Estimates for ideal, clean interfaces

Task: estimate the ML-r2SCAN+rVV10 result for Sb(0001)/C-terminated Ti₃AlC(001) (antiperovskite structure) (remark: this method has passed no lab check, and failed one on pairs that react).
Answer: work of separation W_sep 1.2 J m-2

Q: What does ML-r2SCAN+rVV10 give for Mo₂N(001) covered by AlB₂(10-12)?
A: The work of separation W_sep is 3.38 J m-2.